Compound	Space group	Method	Ionization potential [eV]
MgGaSiAs3 (121)	#17	ML-r2SCAN+rVV10	5.33
GaTa3N6 (11-20)	#146	ML-DFT-r2SCAN	6.10
MgBaO2 (10-14)	#166	ML-r2SCAN+rVV10	3.44
Ba3Zn3Te2O4 (110)	#36	ML-r2SCAN+rVV10	4.40